Machine-learning estimates, not calculations

Sn(101)/LaSn₃(111) stack by surrogate r2SCAN+rVV10 -> interface separation energy 1.2 J/m^2
GaAs(100)/Ca₂AsI(101̄4) stack by surrogate r2SCAN+rVV10 -> interface separation energy 0.71 J/m^2
Pd(001)/matlockite-type BiOCl(001) by surrogate r2SCAN+rVV10 (remark: this method failed a lab check: a work of adhesion's change between two substrates) -> work of interfacial separation per unit area 0.69 J/m^2
LaB₆(111)/hexagonal Si₃N₄(101̄0) stack by surrogate r2SCAN+rVV10 (remark: this method failed a lab check: work of separation) -> interface separation energy 1.89 J/m^2
I4/mcm W5Si3(101) on Pnma YScO3(110) by surrogate r2SCAN+rVV10 (remark: this method failed a lab check: work of separation) -> interface separation energy 1.96 J/m^2
Pnma Ba3GeO(010) on I-4 Cu2ZnSnS4(001) by surrogate r2SCAN+rVV10 -> interface separation energy 1.66 J/m^2
P63/mmc MgMoN2(10-10) on Cmcm NaAlF4(010) by surrogate r2SCAN+rVV10 -> interface separation energy 0.35 J/m^2
tetragonal MoO₂(100)/Pd₂Ge(101̄0) stack by surrogate r2SCAN+rVV10 -> interface separation energy 1.09 J/m^2